Neural-network predictions for known or invented materials (not calculations).

Compound & Space group & Case & Method & Remark & (+1/0) level's depth below the conduction band minimum [eV] \\
\hline
orthorhombic zinc germanium nitride & Pna2₁ & aluminum substituting for zinc & ML-HSE & further charges may be stable & 0.01 \\
tetragonal lutetium zirconium oxide Lu₂ZrO₅ & I4̄m2 & oxygen interstitial & ML-HSE & further charges may be stable & 4.90 \\
triclinic Rb₃GePSe₇ & P1̄ & antimony substituting for selenium & ML-r2SCAN+rVV10 with HSE06 band edges & further charges may be stable & 1.62 \\
B1 aluminum nitride & - & oxygen substituting for nitrogen & ML-DD-RSH-CAM & further charges may be stable & 0.58 \\
Al4InAs3Se4 & P213 & Se vacancy & ML-r2SCAN with HSE06 band edges & further charges may be stable & 1.46 \\
monoclinic strontium indium ruthenium oxide Sr₂InRuO₆ & Cm & nitrogen substituting for oxygen & ML-r2SCAN with HSE06 band edges & further charges may be stable & 1.73 \\
monoclinic C₆H₂N₁₀O₁₀ & P2₁/c & fluorine substituting for oxygen & ML-r2SCAN+rVV10 with HSE06 band edges & further charges may be stable & 2.63 \\
trigonal Pb₂(BO₃)Br & P321 & nitrogen substituting for oxygen & ML-HSE & further charges may be stable & 3.84 \\
monoclinic sodium zinc phosphate & P2₁/c & chlorine substituting for oxygen & ML-r2SCAN with HSE06 band edges & further charges may be stable & 1.87 \\
monoclinic copper niobium oxide CuNbO₃ & C2/m & hydrogen interstitial & ML-DD-RSH-CAM & further charges may be stable & 0.88 \\
rhombohedral Pt₃(BO₃)₂ & R3̄c & boron interstitial & ML-HSE & further charges may be stable & 1.12 \\
triclinic PtSi₃As₂ & P1 & tungsten substituting for arsenic & ML-DD-RSH-CAM & further charges may be stable & 0.52 \\
monoclinic LuSbO₄ & P2/c & oxygen interstitial & ML-r2SCAN with HSE06 band edges & further charges may be stable & 3.09 \\
tetragonal beryllium calcium cadmium selenide Be₂CaCdSe₄ & I4̄2m & magnesium substituting for cadmium & ML-r2SCAN+rVV10 with HSE06 band edges & further charges may be stable & 3.06 \\
monoclinic Ag₂In₂SeS₃ & C2 & fluorine substituting for selenium & ML-r2SCAN+rVV10 with HSE06 band edges & further charges may be stable & 0.00 \\
Rb10BaInP2Pb8 & R3 & P vacancy & ML-DD-RSH-CAM & further charges may be stable & 0.16 \\